Surrogate-model predictions

compound	symmetry	system	theory	E_b (energy cost of separating the pair) for Fe_{In}^0 + Si_{In}^+ → (Fe_{In}-Si_{In})^+ [eV]
bixbyite In2O3	Ia-3	Fe on In's site next to Si on In's site	surrogate HSE06	0.17